I4/mmm Ca4As2O(101) on Fm-3m NaF(100), fit 2 by ML-r2SCAN+rVV10 with HSE06 band edges => valence band offset (Ca4As2O relative to NaF) 6.01 eV